Surrogate-model predictions for possibly hypothetical materials (not calculations):

compound & space group & theory & remark & maximum zone-center phonon frequency (no LO-TO splitting) [1/cm] \\
\hline
tetragonal praseodymium arsenate & #141 & ML-r2SCAN & without LO-TO splitting & 877 \\